Estimated by a model fitted to DFT

ML-predicted HSE06 run on wurtzite GaN (P63mc), 1NN complex of the Al-on-Ga substitution with an extra C atom between lattice sites finished: binding energy (positive if they attract) (Al_Ga(0) + C_i(0) → Al_Ga–C_i(0)) = 0.22 eV
ML-predicted r2SCAN run on rock-salt MgO, N_i [+3] finished: hopping barrier for long-range diffusion = 1.27 eV
ML-estimated HSE06 run on quartz (SiO2) (P3221), complex of a vacant Si site and interstitial H (remark: shallow levels aren't counted) finished: charge transition level (0/-1) below the conduction band minimum = 4.66 eV
estimated HSE06 run on diamond, I_C-V_C complex (remark: shallow levels aren't counted) finished: depth of the +2/+1 level below the CBM = 4.57 eV
surrogate HSE06 run on zircon-type HfSiO4, Be_Hf-Be_Si complex finished: association energy for Be_Hf(+1) + Be_Si(+1) → Be_Hf–Be_Si(+2) = 1.3 eV
ML-estimated HSE06 run on tetragonal GeO2, La at a site normally held by Ge immediately neighbouring substitutional As on the Ge site finished: binding energy (positive if they attract) (As_Ge(+1) + La_Ge(+1) → As_Ge–La_Ge(+2)) = 0.18 eV
estimated HSE06 run on zinc-blende GaAs, La atom occupying a Ga site next to an extra, interstitial C atom (remark: shallow levels aren't counted) finished: thermodynamic charge transition level (+2/+1) from the valence band = 0.07 eV
ML-estimated HSE06 run on Si2N2O (Cmc21), Al-on-Si substitution paired with Hf at a site normally held by Si at nearest-neighbour distance (remark: shallow levels aren't counted) finished: E_C − ε(+1/0) = 6.51 eV
ML-HSE06 run on SiGe, ordered as zinc blende (the real alloy is random), Sb on Si's site next to Sc on Ge's site finished: binding energy (positive if they attract) (Sb_Si(+1) + Sc_Ge(-1) → Sb_Si–Sc_Ge(0)) = 0.64 eV
ML-HSE06 run on crystalline InGaZnO4, with Ga and Zn ordered in rows, N_O-P_Zn complex finished: E_B (neutral) = 1.81 eV
ML-predicted HSE06 run on ferroelectric orthorhombic HfO2, complex of a N_O substitution and substitutional N on the O sublattice (remark: shallow levels aren't counted) finished: +3/+2 charge-state transition energy above the VBM = 1.72 eV
ML-estimated HSE06 run on α-Al2O3 (R-3c), complex of the C_Al substitutional defect and a single Fe atom replacing Al at nearest-neighbour separation (remark: shallow levels aren't counted) finished: thermodynamic +2/+1 level above the valence band = 1.15 eV
surrogate HSE06 run on wurtzite ZnO (P63mc), Li at a Zn site paired with a F atom at an interstitial site (remark: shallow levels aren't counted) finished: transition level above valence band (-1/-2) = 1.53 eV
ML-estimated HSE06 run on 4H-SiC, F occupying one C site in the first coordination shell of Mg occupying one Si site finished: binding energy (attraction positive) for F_C(+1) + Mg_Si(-1) → F_C–Mg_Si(0) = 3.57 eV
ML-HSE06 run on diamond-cubic Ge (Fd-3m), Pd_Ge-Si_Ge complex finished: binding energy (positive if they attract) (Fermi level at mid-gap) = 0.07 eV
ML-estimated HSE06 run on bixbyite In2O3, Be_In-Na_In pair (remark: shallow levels aren't counted) finished: ε(0/-1) − E_V = 1.1 eV